Crystal  Symmetry  System  Method  Remark  Result
Pd6InScO12  Ibam, #72  -  ML-r2SCAN  -  predicted band gap 0.00 eV
Ga2AuPd3  Ibam, #72  (021) slab  ML-r2SCAN  -  E_vac − E_F 4.70 eV
Cu3CaO6H6Cl2  P-3m1, #164  -  ML-r2SCAN+rVV10  without LO-TO splitting  ω_max(Γ) 3666 cm-1
Ga3NdBaO7  P42/nmc, #137  -  ML-r2SCAN  -  m_h* 4.2 m₀
Sr4Be2ZnSb2O12  Cc  Si on Sb's site  ML-HSE06  further charges may be stable  acceptor ionization energy (0/1-) 1.13 eV
ReMoGe3As  Cm, #8  -  ML-r2SCAN  -  shear elastic modulus 113 GPa
GaTe  Fm-3m, #225  (331) slab  ML-r2SCAN  -  γ_surf 0.22 J/m^2
GaLaCaO4  P4122, #91  -  ML-r2SCAN  -  predicted band gap 3.81 eV
Hf3Th7O20  P1, #1  -  ML-r2SCAN  -  m_h* 3.7 m₀
AgNb0.75Ta0.25O3/LaIn0.5Ga0.5O3 heterojunction, strained to LaGa0.25In0.75O3 (001)  -  -  an ML model of a dielectric-dependent hybrid+SOC  this method failed a lab check  hole barrier from AgTa0.25Nb0.75O3 into LaGa0.5In0.5O3 0.72 eV
largely disordered CrZr in contact with a-Al2O3  -  -  ML-r2SCAN  a learned potential made the glass  ideal work of separation with unrelaxed surfaces 3.99 J/m^2
SiPd2Gd5O12  Cm, #8  -  ML-r2SCAN+U  -  K_0 143 GPa
SnNi2O4  Imm2, #44  -  ML-r2SCAN  -  K_0 164 GPa
In0.3125Ga0.6875As0.5625P0.4375/Zn0.0625Mg0.9375S0.5Se0.5 heterojunction, strained to Al0.875Ga0.125As (001)  -  -  ML-HSE06+SOC  this method failed a lab check  hole barrier from In0.3125Ga0.6875As0.5625P0.4375 into Zn0.0625Mg0.9375S0.5Se0.5 1.85 eV
TlPu3C  Pm-3m, #221  (310) slab  ML-PBEsol  -  γ_surf 1.33 J/m^2
WTe4O5F20  P-1, #2  (1-21) slab  ML-r2SCAN+rVV10  -  ionization energy 10.10 eV
Y2Be2FeSi2O10  P21/c  (011) surface  ML-r2SCAN  -  ionization energy 3.88 eV
film of V(110) on α-cristobalite-structured SiO2(101)  -  -  ML-r2SCAN+rVV10 with HSE06 band edges  -  electron barrier height 3.17 eV
Ni6GaO8  Fm-3m  neutral Ni vacancy, Ni-rich  ML-r2SCAN  -  energy of formation 3.11 eV
P4Si3N8  P4/ncc  -  ML-r2SCAN  -  K_0 139 GPa
a-Bi24.7Hf8Ba7.2O60.2  -  -  ML-r2SCAN  a learned potential made the glass  static relative permittivity 19.9
CaYNiF7  Pmn21  -  ML-r2SCAN+U and HSE06  -  electronic contribution to the dielectric constant 2.22
Al2InSb3  C2/m, #12  -  ML-HSE06  -  predicted band gap 1.32 eV
Rb6SeI3Br3Cl4  P21/c  -  ML-r2SCAN+rVV10  -  formation energy from the elements -1.52 eV per atom